Estimated by a model fitted to DFT

[ML-r2SCAN+rVV10] mullite-type Bi2Al4O9 (001)/cubic Cu3NbSe4 (100) interface: work of separation = 0.63 J m-2
[ML-r2SCAN+rVV10] orthorhombic NbB (001)/cubic MgPd (110) interface: work of separation = 3.12 J m-2
[ML-r2SCAN+rVV10] cubic LaB6 (111)/P-AuBr (001) interface (remark: this method failed a lab check: work of separation): work of separation = 0.4 J m-2
[ML-r2SCAN+rVV10] B2 HoHg (110)/orthorhombic CaTiO3 (010) interface (remark: this method failed a lab check: work of separation): work of separation = 2.24 J m-2
[ML-r2SCAN+rVV10] Ag (001)/ScPO4 (100) (zircon structure) stack (remark: this method failed a lab check: a work of adhesion's change between two substrates): work of separation = 0.59 J m-2
[ML-r2SCAN+rVV10] tetragonal TiGa3 (001)/orthorhombic BaB2Se6 (001) interface (remark: this method failed a lab check: work of separation): work of separation = 1.7 J m-2
[ML-r2SCAN+rVV10] Fm-3m Au(111) on I4/mmm Y2BiO2(001): work of separation = 3.05 J m-2
[ML-r2SCAN+rVV10] cubic LuPd (110)/Fe2P-type Pd2Si (10-10) interface: work of separation = 3.26 J m-2
[ML-r2SCAN+rVV10] P-3m1 SiTe2(0001) on Pm-3m MgAg(100): work of separation = 1.55 J m-2
[ML-r2SCAN+rVV10] hexagonal YCu5 (10-10)/D03-ordered Fe3Al (100) interface: work of separation = 3.31 J m-2
[ML-r2SCAN+rVV10] β-ThCl4 (101)/SiO2 (001) (P4_12_12) interface: work of separation = 1.18 J m-2
[ML-r2SCAN+rVV10] cubic SrHg (110)/hexagonal Ti2GaC (0001) interface: work of separation = 2.3 J m-2
[ML-r2SCAN+rVV10] TiAl3-type NbGa3 (112)/tetragonal Ba3SiO5 (001) interface (remark: this method failed a lab check: work of separation): work of separation = 1.42 J m-2
[ML-r2SCAN+rVV10] tetragonal SrTiN2 (001)/orthorhombic Ca2Si (001) interface: work of separation = 0.94 J m-2
[ML-r2SCAN+rVV10] FeB-type ZrGe (110)/GdFeO3-type SrRuO3 (010) interface: work of separation = 3.43 J m-2
[ML-r2SCAN+rVV10] tetragonal TeO2 (101)/orthorhombic RuSb2 (110) interface: work of separation = 0.51 J m-2
[ML-r2SCAN+rVV10] Na(110) on ZrO2(001) (baddeleyite structure) (remark: this method failed a lab check: a work of adhesion's change between two substrates): work of separation = 0.78 J m-2
[ML-r2SCAN+rVV10] rhombohedral Sr2NBr (0001)/trigonal SnSe2 (0001) interface: work of separation = 0.15 J m-2
[ML-r2SCAN+rVV10] Fm-3m Au(100) on R-3m Cs2O(10-14) (remark: this method failed a lab check: work of separation): work of separation = 0.74 J m-2
[ML-r2SCAN+rVV10] I4/mmm Sr2TiO4(001) on R-3m CdCN2(01-12): work of separation = 0.57 J m-2
[ML-r2SCAN+rVV10] P-6m2 WN(10-10) on I-42m V3S(100): work of separation = 3.1 J m-2
[ML-r2SCAN+rVV10] tetragonal NaMgAs (101)/hexagonal CuScO2 (10-10) interface: work of separation = 0.76 J m-2
[ML-r2SCAN+rVV10] cubic V3Sb (110)/spinel ZnRh2O4 (110) interface (remark: this method failed a lab check: work of separation): work of separation = 5.75 J m-2
[ML-r2SCAN+rVV10] cubic ScAl3 (100)/hexagonal AlB2 (0001) interface: work of separation = 2.98 J m-2
[ML-r2SCAN+rVV10] tetragonal CoGa3 (001)/orthorhombic Na2PtO2 (010) interface (remark: this method failed a lab check: work of separation): work of separation = 1.32 J m-2
[ML-r2SCAN+rVV10] cubic V3Sn (100)/bct In (001) interface: work of separation = 2.11 J m-2
[ML-r2SCAN+rVV10] Pm-3m Ba3SnO(100) on Immm Li2PdO2(001) (remark: this method failed a lab check: work of separation): work of separation = 1.42 J m-2
[ML-r2SCAN+rVV10] I41/amd Mo2N(100) on R-3m KErTe2(0001) (remark: this method failed a lab check: work of separation): work of separation = 0.4 J m-2
[ML-r2SCAN+rVV10] hexagonal AuSn (10-11)/cubic LaH2 (110) interface: work of separation = 1.88 J m-2
[ML-r2SCAN+rVV10] cubic LuMg (111)/trigonal HfTe2 (0001) interface: work of separation = 1.41 J m-2
[ML-r2SCAN+rVV10] P63/mmc TaS2(0001) on P63/mmc Zr(10-11): work of separation = 4 J m-2
[ML-r2SCAN+rVV10] cubic ZrRh3 (111)/orthorhombic AuSn4 (010) interface: work of separation = 2.77 J m-2